Calculated results with some random noise added

monoclinic HfO2, nearest-neighbour configuration of a vacancy left by a missing Hf atom and one F atom in place of a host O atom by approximate HSE06 (remark: the host may rearrange around F_O–v_Hf(-1); the host may rearrange around v_Hf(-2)) → fixed-charge binding energy (q = -1) 1.44 eV